Properties predicted by machine learning (not first-principles results)

Calculations on Cs$_{2}$AsS$_{5}$ (space group P$\bar{1}$) with ML-r2SCAN+rVV10 and r2SCAN yield a hole polaron binding of 79 meV.
With ML-r²SCAN, we obtain for HfSi2TeN2O2 (space group P21) a hole polaron binding of 118 meV.